{"compound": "HfN/AlAs(001) Schottky contact", "method": "ML-DFT (r2SCAN)", "interface energy [J/m²]": 1.01}
{"compound": "Mg(0001) on La2O3(0001) (A-type sesquioxide structure)", "method": "ML-r²SCAN+rVV10 with HSE06 band edges", "electron barrier [eV]": 1.24}
{"compound": "BaMgO2", "space_group": "Pnma", "system": "antisite Mg on the Ba sublattice (Mg_{Ba}), at the defect's most favorable μ limit", "method": "ML-r²SCAN with HSE06 band edges", "remark": "further charges may be stable", "formation energy with Fermi level in mid gap [eV]": 1.80}
{"compound": "CaLaCrRuO6", "space_group": "P21", "method": "ML-DFT (r2SCAN)", "predicted band gap [eV]": 0.40}
{"compound": "Eu3Hf5BiSb5", "space_group": "Cmcm", "method": "ML-DFT (r2SCAN)", "predicted band gap [eV]": 0.00}
{"compound": "Hf2Ta2Nb3VMo2W3", "space_group": "R-3m", "system": "neutral V vacancy, V-rich", "method": "ML-DFT (r2SCAN)", "defect formation energy [eV]": 2.59}
{"compound": "YScO3/Sr0.5Pb0.5TiO3 heterojunction on a (001) PbZrO3 substrate", "method": "an ML model of a dielectric-dependent hybrid + SOC", "remark": "this method failed a lab check", "hole barrier from the first layer into the second [eV]": -0.78}
{"compound": "Cu2GeS3", "space_group": "Cc", "system": "interstitial H", "method": "an ML model of the study of a defect (r²SCAN, against HSE06's band edges)", "remark": "further charges may be stable", "defect's formation energy in mid-gap, under the growth that favours it [eV]": 1.68}
{"compound": "MgSiOxNy glass (Mg:Si = 50:50, O:N = 91:9)", "method": "ML-DFT (r2SCAN)", "remark": "a learned potential made the glass", "formation energy [eV/atom]": -2.74}
{"compound": "Lu2Mg2O5", "space_group": "Cm", "method": "ML-r²SCAN, quasi-harmonic to first order", "mean linear thermal expansion at 300 K by r2SCAN [10⁻⁶/K]": 7.7}
{"compound": "CoPt(001) [P4/mmm]/CaO2(001) [I4/mmm] contact", "method": "ML-r²SCAN+rVV10 with HSE06 band edges", "remark": "this method failed a lab check", "electron barrier [eV]": 3.94}
{"compound": "PdMo2Al3", "space_group": "Cmcm", "method": "ML-DFT (r2SCAN)", "bulk modulus [GPa]": 182}
{"compound": "YAsO4", "space_group": "P2/c", "system": "V_{O} migration, ion charge: -2, path: the easiest", "method": "ML-r²SCAN on a learned potential's paths", "migration barrier [eV]": 0.78}
{"compound": "ZrV2PdO7", "space_group": "I-4m2", "system": "Mn incorporated on the Zr sublattice (Mn_{Zr})", "method": "ML-r²SCAN with HSE06 band edges", "remark": "further charges may be stable", "transition level above valence band (+1/0) [eV]": 0.49}
{"compound": "CuHf8Si4Te8", "space_group": "R-3m", "method": "ML-r²SCAN, quasi-harmonic to first order", "mean linear thermal expansion at 300 K by r2SCAN [10⁻⁶/K]": 11.5}
{"compound": "Zr2Pt2Ge", "space_group": "Imma", "method": "ML-DFT (r2SCAN)", "plasma frequency [eV]": 3.46}
{"compound": "Pd4Pt2B(010) surface", "space_group": "Fddd", "method": "ML-DFT (r2SCAN)", "surface energy [J/m2]": 1.67}
{"compound": "CaLa2Bi2SeO4", "space_group": "P-3m1", "method": "ML-DFT (r2SCAN)", "shear modulus [GPa]": 27.1}
{"compound": "AgIn5S8", "space_group": "F-43m", "system": "Mn incorporated on the In sublattice (Mn_{In})", "method": "ML-hybrid DFT (HSE06)", "remark": "further charges may be stable", "transition level above valence band (0/-1) [eV]": 0.65}
{"compound": "TbPO4", "space_group": "I41/amd", "system": "Mg incorporated on the Tb sublattice (Mg_{Tb})", "method": "ML-r²SCAN with HSE06 band edges", "remark": "further charges may be stable; 4f levels left out", "transition level above valence band (0/-1) [eV]": 1.26}
{"compound": "Si0.22As0.19Te0.47Se0.12 glass", "method": "an ML model of a learned potential", "density [g/cm³]": 4.38}
{"compound": "ordered Ge0.4375Si0.5625", "space_group": "P1", "method": "ML-r²SCAN+rVV10", "predicted band gap [eV]": 0.70}
{"compound": "La12In3Ga8Ge4Rh3", "space_group": "R3m", "method": "ML-DFT (r2SCAN)", "plasma frequency [eV]": 1.48}
{"compound": "La0.5Bi0.5AlO3/La0.5Y0.5ScO3 heterojunction on a (001) LaAlO3 substrate", "method": "an ML model of a dielectric-dependent hybrid + SOC", "remark": "this method failed a lab check", "hole barrier from the first layer into the second [eV]": 0.16}